monoclinic CdMg2O2Cl2 (space group C2/m) was studied in ML-r2SCAN shifted to the HSE06 gap, where its threshold energy for direct absorption of 10 per micrometer equals 5.8 eV.